{"formula": "amorphous Ge14Si6As24Se37S19 (at.%)", "xc": "ML-HSE06 hybrid DFT", "remark": "a learned potential made the glass", "estimated gap without tail states [eV]": 2.37}
{"formula": "MgRh6Zn5", "sg": "Immm", "case": "neutral Zn vacancy, Zn-rich", "xc": "ML-DFT (PBEsol)", "formation energy [eV]": 2.74}